{"compound": "BaGd2Hf4Se4S8", "space_group": "P21", "method": "ML-r²SCAN+rVV10", "formation energy per atom [eV/atom]": -1.96}
{"compound": "K3MnCrO8", "space_group": "R3m, No. 160", "method": "ML-r²SCAN+rVV10", "formation energy per atom [eV/atom]": -1.89}
{"compound": "Sr3Zn2Al", "space_group": "P4/mmm, No. 123", "method": "ML-r²SCAN", "formation energy per atom [eV/atom]": -0.16}
{"compound": "O2IrGe2", "space_group": "C2/m, No. 12", "method": "ML-r²SCAN", "formation energy per atom [eV/atom]": -1.02}
{"compound": "CsNaSrO2", "space_group": "P21/m, No. 11", "method": "ML-r²SCAN+rVV10", "formation energy per atom [eV/atom]": -1.92}
{"compound": "In3Ni6RuAs2", "space_group": "Cm, No. 8", "method": "ML-r²SCAN", "formation energy per atom [eV/atom]": -0.17}
{"compound": "ThAg2P2", "space_group": "P-3m1, No. 164", "method": "ML-r²SCAN+rVV10", "formation energy per atom [eV/atom]": -0.75}
{"compound": "MgSc2O", "space_group": "Pm", "method": "ML-r²SCAN", "formation energy per atom [eV/atom]": -1.59}